{"formula": "Al16Hf15Sr", "sg": "Cm, No. 8", "xc": "ML-DFT-r2SCAN", "bulk elastic modulus [GPa]": 113}
{"formula": "ScMnBi2", "sg": "I-4m2", "xc": "ML-DFT-r2SCAN", "bulk elastic modulus [GPa]": 54}
{"formula": "Al2YC2", "sg": "P-3m1, No. 164", "xc": "ML-DFT-r2SCAN", "bulk elastic modulus [GPa]": 157}
{"formula": "Rh3Ag2NiFe3Ga", "sg": "P4/mbm, No. 127", "xc": "ML-DFT-r2SCAN", "bulk elastic modulus [GPa]": 173}
{"formula": "Cs4MgBr6", "sg": "R-3c", "xc": "ML-r²SCAN+rVV10", "bulk elastic modulus [GPa]": 15.3}
{"formula": "NaYCd2S4", "sg": "P-3m1", "xc": "ML-DFT-r2SCAN", "bulk elastic modulus [GPa]": 51.2}
{"formula": "InYTiC", "sg": "P63mc, No. 186", "xc": "ML-DFT-r2SCAN", "bulk elastic modulus [GPa]": 98}
{"formula": "NiLa2SrO5", "sg": "P4/mbm, No. 127", "xc": "ML-DFT-r2SCAN", "bulk elastic modulus [GPa]": 127}
{"formula": "Lu2Cs3Cl9", "sg": "R-3c, No. 167", "xc": "ML-r²SCAN+rVV10", "bulk elastic modulus [GPa]": 18.5}
{"formula": "NaLiSi10O21", "sg": "P-1", "xc": "ML-DFT-r2SCAN", "bulk elastic modulus [GPa]": 38.9}
{"formula": "praseodymium disilicide (PrSi2)", "sg": "I41/amd, No. 141", "xc": "ML-DFT-r2SCAN", "bulk elastic modulus [GPa]": 85}
{"formula": "Ta4GeB", "sg": "P4/nbm", "xc": "ML-DFT-r2SCAN", "bulk elastic modulus [GPa]": 236}